Estimates for ideal, clean interfaces

antifluorite Ir2P (100) on top of orthorhombic PtF4 (010) by estimated r2SCAN+rVV10 (remark: this method failed a lab check: work of separation) => work per unit area to separate the interface into two free surfaces 2.2 J m-2
C40 NbGe2 (10-10) on top of orthorhombic Ni3B (001) by estimated r2SCAN+rVV10 => work per unit area to separate the interface into two free surfaces 4.2 J m-2
pyrite-type PdAs2 (100) on top of hexagonal NbN (10-12) by estimated r2SCAN+rVV10 => work per unit area to separate the interface into two free surfaces 3.3 J m-2
hexagonal LiPd (10-10) on top of rhombohedral MgCN2 (01-12) by estimated r2SCAN+rVV10 (remark: this method failed a lab check: work of separation) => work per unit area to separate the interface into two free surfaces 0.8 J m-2
hexagonal Dy (0001) on top of orthorhombic Mo2C (010) by estimated r2SCAN+rVV10 => work per unit area to separate the interface into two free surfaces 4 J m-2
CuZn (110) on top of tetragonal zirconia-structured HfO2 (101) by estimated r2SCAN+rVV10 (remark: this method failed a lab check: a work of adhesion's change between two substrates) => reversible work per unit area to separate the interface into two free surfaces 0.7 J m-2
orthorhombic Hf3AlN (010) on top of hexagonal ZnO (0001)A by estimated r2SCAN+rVV10 (remark: this method failed a lab check: work of separation) => work per unit area to separate the interface into two free surfaces 3.9 J m-2
Ir (001) on top of ZrN (001) by estimated r2SCAN+rVV10 (remark: this method has passed no lab check, and failed one on pairs that react) => reversible work per unit area to separate the interface into two free surfaces 4.1 J m-2
B2 TiTc (111) on top of monoclinic Sc2Si2O7 (110) by estimated r2SCAN+rVV10 (remark: this method failed a lab check: work of separation) => work per unit area to separate the interface into two free surfaces 1.6 J m-2
body-centered tetragonal In (101) on top of hexagonal CuAlO2 (11-20) by estimated r2SCAN+rVV10 (remark: this method failed a lab check: work of separation) => work per unit area to separate the interface into two free surfaces 0.7 J m-2
β-Mo2N (001) on top of cubic LuNiSb (110) by estimated r2SCAN+rVV10 (remark: this method failed a lab check: work of separation) => work per unit area to separate the interface into two free surfaces 2.4 J m-2
CsCl-type TlCl (110) on top of cubic AlP (100) by estimated r2SCAN+rVV10 => work per unit area to separate the interface into two free surfaces 0.9 J m-2